Learned estimates of DFT results for known or invented materials (not calculations):

With ML-r2SCAN+rVV10, we obtain for Fe$_{9}$H$_{13}$Cl$_{2}$N$_{3}$O$_{4}$PtS in #2 a distance to the next conduction band of 0.08 eV. With ML-DFT-r2SCAN, we obtain for Tb$_{8}$YSc$_{7}$O$_{24}$ in #2 a distance to the next conduction band of 0.05 eV. With ML-DFT-r2SCAN, we obtain for Rb$_{2}$Sn(OH)$_{6}$ in #148 a distance to the next conduction band of 3.36 eV. With ML-DFT-r2SCAN, we obtain for BaV$_{2}$O$_{6}$ in #15 a distance to the next conduction band of 0.02 eV.